## Pnma FeB(001) on Pnnm RuP2(101)
ML-r²SCAN+rVV10 results
remark: this method failed a lab check
work of separation: 3.4 J/m²

## olivine-type Ca<sub>2</sub>GeO<sub>4</sub> (010)/β-BaCu<sub>4</sub>S<sub>3</sub> (011) stack
ML-r²SCAN+rVV10 results
remark: this method failed a lab check
work of separation: 1.1 J/m²

## α2-Ti<sub>3</sub>Al (0001)/spinel MgSc<sub>2</sub>S<sub>4</sub> (100) stack
ML-r²SCAN+rVV10 results
remark: this method failed a lab check
work of separation: 2.1 J/m²

## I4/mmm WSi2(001) on Pm-3m ErMg(110)
ML-r²SCAN+rVV10 results
remark: this method failed a lab check
work of separation: 3.5 J/m²